Surrogate-model predictions

compound, symmetry, system, theory, result
2H-WS2, P63/mmc, Ta on W's site next to interstitial Na, ML-estimated DFT-HSE06, "Eb (neutral pair from neutral constituents, > 0 is attractive) 1.96 eV"
silicon-I, -, complex formed by a Si vacancy and Cr in an interstitial position, ML-estimated DFT-HSE06, "Eb ((V_Si–Cr_i)′ formed from V_Si′′ + Cr_i^{•}, > 0 is attractive) 2.68 eV"
wurtzite zinc oxide, -, complex formed by a Si substitutional on O and Cu in an interstitial position, ML-predicted DFT-HSE06, "Eb (Fermi level at the conduction band minimum, > 0 is attractive) 0.58 eV"
4H-silicon carbide, -, complex formed by a Sb substitutional on Si and a native C interstitial, ML-predicted DFT-HSE06, "Eb ((Sb_Si–C_i)^{••} formed from Sb_Si^{•} + C_i^{•}, > 0 is attractive) -0.75 eV"
2H-WSe2, P63/mmc, Nb on W's site next to interstitial Co, estimated DFT-HSE06, "Eb ((Nb_W–Co_i)^{×} formed from Nb_W′ + Co_i^{•}, > 0 is attractive) 0.5 eV"
ordered Hf0.5Zr0.5O2, Pc, "complex formed by Co in an interstitial position and Li in an interstitial position, ordered alloy", ML-predicted DFT-HSE06, "Eb ((Co_i–Li_i)^{••} formed from Co_i^{•} + Li_i^{•}, > 0 is attractive) -0.02 eV"
zinc-blende ZnSe, F-43m, La on Zn's site next to interstitial Co, ML-DFT-HSE06, "Eb ((La_Zn–Co_i)^{•••} formed from La_Zn^{•} + Co_i^{••}, > 0 is attractive) -0.66 eV"
wurtzite aluminum nitride, -, complex formed by a P substitutional on Al and Cr in an interstitial position, ML-DFT-HSE06, "Eb (Fermi level at the conduction band minimum, > 0 is attractive) 2.25 eV"